Surrogate-model predictions

At the surrogate HSE level, Be on Si's site next to interstitial H in 3C-SiC in F-43m shows a binding energy (positive if they attract) (between neutral defects) of 3.87 eV.